Surrogate-model predictions

| Crystal | Theory | Remark | Work of separation (WoS) [J/m²] |
|---|---|---|---|
| film of hexagonal PtSn (101̄1) on orthorhombic Pd₃Te₂ (110) | ML-estimated r²SCAN+rVV10 | - | 2.19 |
| P63/mmc Hf2S(10-12) on P21/c Ba3P14(010) | ML-estimated r²SCAN+rVV10 | this method failed a lab check: work of separation | 2.1 |
| R-3m RbLaS2(0001) on P63/mmc SrAgP(0001) | ML-estimated r²SCAN+rVV10 | - | 1.3 |
| film of hexagonal Hf (101̄0) on tetragonal ZrAl₃ (001) | ML-estimated r²SCAN+rVV10 | - | 3.44 |